Please note that all values here are machine-learned estimates of the indicated method's results, not actual calculations or measurements. Some random noise has been added.

For the Cr(110)/rock salt-structured ZrN(110) stack with 3/4 ML of Cl between the layers (remark: not checked against measurements), ML-r2SCAN meta-GGA gives the relaxed work of separation (cost per unit area of detaching the film, with the impurity on the more favourable face) as 2.1 J/m^2.
The ML-r2SCAN meta-GGA prediction for the relaxed work of separation (impurity left on the energetically preferred surface) of Ir(111)/B-terminated aluminium diboride-structured VB2(0001) with Cl at an areal density of 11.1 nm^-2 between film and substrate (remark: not checked against measurements) is 0.5 J/m^2.
As for fluorite-structured CaF2(111) coated with Ni(001), with 2.2e14 atoms/cm² of S at the boundary (remark: this method failed a lab check: a work of adhesion's change between two substrates), the separation energy per unit area (after relaxation, impurity kept on the side that minimizes the energy) with ML-r2SCAN+rVV10 comes out at 0.24 J/m^2.
Entry for the Cu(111)/Al2O3(11-20) (corundum type) interface after the addition of 5.6e14 atoms/cm² of Mg (remark: this method failed a lab check: a work of adhesion's change between two substrates): ML-r2SCAN+rVV10 impurity-modified work of separation = 1.8 J/m^2.
If you need the work of separation for the Cu(111)/molybdenum disilicide-structured WSi2(001) junction incorporating B at 10.9 atoms per nm² (remark: this method has passed no lab check, and failed one on pairs that react), ML-r2SCAN+rVV10 gives about 2.9 J/m^2.
Applied to the Cr(110)/Zr-terminated 211 MAX-structured Zr2SnC(0001) interface with H impurities at 3.1e14 cm⁻² (remark: this method has passed no lab check, and failed one on pairs that react), ML-r2SCAN+rVV10 gives the work of separation (relaxed, with the impurity staying on whichever surface gives the lower energy) as 3.82 J/m^2.
With ML-r2SCAN+rVV10, the work of separation (relaxed, with the impurity staying on whichever surface gives the lower energy) for a layer of Au(111) on a substrate of rock salt-structured NbN(001) with 9.4 atoms of F per square nanometre sandwiched between them (remark: this method has passed no lab check, and failed one on pairs that react) is about 0.4 J/m^2.
For the NiAl(110)/molybdenum disilicide-structured MoSi2(001) junction incorporating S at 0.20 monolayer coverage (remark: not checked against measurements), ML-r2SCAN meta-GGA gives the work of separation after relaxation as about 1.0 J/m^2.
The relaxed adhesion energy (work per area to split the interface, minimized over which surface keeps the impurity) for Ru(0001) on Pd-terminated delafossite-structured PdCoO2(0001) with 4.2 atoms/nm² of O trapped beneath the film (remark: this method has passed no lab check, and failed one on pairs that react), according to ML-r2SCAN+rVV10, is about 3.69 J/m^2.
Within the ML-r2SCAN+rVV10 approximation, the relaxed work of adhesion for an interface holding B at an areal density of 9.1 nm^-2 between Cr(110) and rock salt-structured KCl(110) (remark: this method failed a lab check: a work of adhesion's change between two substrates) takes the value 0.5 J/m^2.
Entry for the In(101)/scheelite-structured BaWO4(001) junction incorporating Ti at a coverage of 0.95 ML (remark: this method failed a lab check: a work of adhesion's change between two substrates): ML-r2SCAN+rVV10 impurity-modified work of separation = 1.3 J/m^2.
Our ML-r2SCAN+rVV10 estimate of the relaxed work of separation for Al(111) in contact with TiSi2(010) (C49 type) across an interface containing 8.0 Al atoms per square nanometre (remark: this method has passed no lab check, and failed one on pairs that react) is 2.17 J/m^2.
For reference, the ML-r2SCAN meta-GGA relaxed film-substrate work of separation for the Bi(0001)/MnP-structured PtSi(111) interface after the addition of 2.3e14 Si atoms per square centimetre (remark: not checked against measurements) is about 0.4 J/m^2.
Within the ML-r2SCAN meta-GGA approximation, the work of separation after relaxation for the Cr(110)/bixbyite-structured Y2O3(110) interface after the addition of Al at a dose of 1.4e15 cm^-2 (remark: not checked against measurements) takes the value about 1.10 J/m^2.
